vanadium iridium antimonide V₆IrSb in #200, (100) face; ML-RPBE; carbon adsorption energy calculated with the RPBE functional: 0.8 eV
sodium neptunium molybdenum nitride Na₃Np₂MoN₆ in #12, Hᵢ; ML-r2SCAN with HSE06 band edges (remark: further charges may be stable); (+/0) defect level above the top of the valence band: 1.1 eV
Zr₄Sc₄Te₂O₂₁ in #4, Teᵢ, in the growth that favours it most; ML-r2SCAN with HSE06 band edges (remark: further charges may be stable); formation energy ΔEf with the Fermi level at the center of the bandgap: 4.7 eV
Hf₀.₇₆Si₀.₁₉Al₀.₀₅O₁.₉₇₅ glass; ML-r2SCAN+rVV10 (remark: a learned potential made the glass); ΔEf: -3.5 eV atom⁻¹
bcc molybdenum (110)/tetragonal strontium peroxide (001) stack; ML-r2SCAN+rVV10 with HSE06 band edges (remark: this method failed a lab check); n-type Schottky barrier: 3.3 eV
Co₄Si₂Ni₄GeSb in #98; ML-DFT-r2SCAN; estimated bandgap energy: 0.0 eV
Au in Fm-3m, dilute Al solute; ML-DFT-r2SCAN; heat of solution with respect to the pure elemental solute: -0.8 eV
NiAu8 in I4/mmm, (101) surface; ML-DFT-r2SCAN; work function: 5.1 eV
indium lutetium nitride InLu₃N₄ in #215, Vac_In⁰, In-rich; ML-DFT-r2SCAN; ΔEf: 5.4 eV
Li₂Te·2H₂O in #65; ML-r2SCAN+rVV10; valence-band hole effective mass: 1.1 m₀
amorphous Sc0.7Nb0.3O1.8 on InGaAs2; ML-r2SCAN with hybrid band edges (remark: a learned potential made the glass; this method failed a lab check); conduction band offset (CBO, the insulator minus the semiconductor): 2.2 eV
largely disordered Ca₃Ba/a-ZrO₂; ML-DFT-r2SCAN (remark: a learned potential made the glass); unrelaxed work of adhesion: 3.6 J m⁻²
matlockite-type lead fluorobromide (001) on cubic scandium dodecaboride (100); ML-r2SCAN+rVV10 (remark: this method failed a lab check); work of separation W_sep: 0.6 J m⁻²
B₅₀Co₂₂Fe₂₈ glass; ML-DFT-r2SCAN (remark: a learned potential made the glass); mass density ρm: 6.9 g/cm3
amorphous SiO₂/HfO₂ interface modified by an oxide layer of 75 at.% Li and 25 at.% Tl on a cation basis; ML-DFT-r2SCAN (remark: a learned potential made the glass; this method failed a lab check; the HfO2 is largely crystalline); threshold voltage shift: -1.04 V
Lu₂SCl₄ in #15; ML-DFT-r2SCAN; modulus of rigidity (G): 10 GPa
hafnium antimonide HfSb in #123; ML-DFT-r2SCAN (remark: without LO-TO splitting); top zone-centre optical mode: 166 cm^-1
lithium silver antimonide Li₂AgSb in #216; ML-DFT-r2SCAN; ion-clamped dielectric constant: 16
monolayer ZrNCl on TiN(100); ML-r2SCAN+rVV10 with HSE06 band edges (remark: this method failed a lab check); n-type Schottky barrier: 0.0 eV
Rh(001) on YVO4(110) (zircon structure); ML-r2SCAN+rVV10 with HSE06 band edges; n-type Schottky barrier: 0.7 eV
lanthanum niobium oxide LaNbO₄ in #13, migration of the La vacancy, ion charge: 3, path: the easiest; ML-HSE06 on a learned potential's paths; migration barrier: 2.3 eV
beryllium nickel oxide Be₇NiO₈ in #123, migration of the Be vacancy, ion charge: 2, path: the easiest; ML-HSE06 on a learned potential's paths; migration barrier: 1.7 eV
amorphous Ge45W10Sb45; ML-r2SCAN+rVV10 (remark: a learned potential made the glass); Young's modulus: 53 GPa
strontium titanium rhodium oxide SrTiRhO₆ in #12; ML-r2SCAN+U; estimated bandgap energy: 0.6 eV